Machine-learning estimates, not calculations

wurtzite AlN, nearest-neighbor pair of a Ca_Al substitution and an As_N substitution
functional: ML-estimated HSE06
remark: shallow levels aren't counted
thermodynamic charge transition level (0/-1) from the valence band: 2.34 eV

Hf0.5Zr0.5O2 in hafnia's polar orthorhombic form, with Hf and Zr in alternate (001) planes, barium on the hafnium site paired with substitutional oxygen on the zirconium sublattice
functional: ML-predicted HSE06
remark: shallow levels aren't counted
(-4/-6) level measured from the valence band maximum: 4.54 eV

α-Al2O3 (R-3c), single Li interstitial with one Zn atom in place of a host Al atom as its nearest neighbour
functional: surrogate HSE06
remark: shallow levels aren't counted
+2/+1 ionization level above the VBM: 0.22 eV

zinc-blende GaAs, C in place of one As atom next to Ta substituting for Ga
functional: ML-estimated HSE06
remark: shallow levels aren't counted
location of ε(+1/0) above the valence band edge: 0.89 eV

hexagonal La2O3 (P-3m1), Be_La-Zn_La pair
functional: ML-predicted HSE06
remark: shallow levels aren't counted
transition level above valence band (+2/+1): 0.78 eV

h-BN (P63/mmc), Be in place of one B atom next to Hf substituting for B
functional: estimated HSE06
remark: shallow levels aren't counted
ε(-1/-2) above the valence band maximum: 5.14 eV

monoclinic HfO2, single Fe interstitial directly beside a vacant O site
functional: ML-predicted HSE06
remark: shallow levels aren't counted
energy of the +3/+2 transition above the valence band top: 2.75 eV

diamond, complex of a germanium atom occupying a carbon site and interstitial cobalt
functional: ML-HSE06
remark: shallow levels aren't counted
location of ε(0/-1) above the valence band edge: 4.41 eV